Estimates for ideal, clean interfaces

surrogate r2SCAN+rVV10 gives F-43m GaSb(110) on R-3m TlBiS2(10-14) a work of separation W$_{sep}$ of 0.55 J/m2.
surrogate r2SCAN+rVV10 gives F-43m CdS(110) on P-4m2 AlInAs2(112) [zincblende (110)] a work of separation W$_{sep}$ of 1.42 J/m2.
surrogate r2SCAN+rVV10 predicts that I4/mmm Pa(101) on Cmcm Fe3Al2Si4(001) has a work of separation W$_{sep}$ of 4.37 J/m2.
surrogate r2SCAN+rVV10 gives LaZn(110) (Pm$\bar{3}$m) with a Nb$_5$Te$_4$(100) (I4/m) overlayer a work of separation W$_{sep}$ of 1.03 J/m2.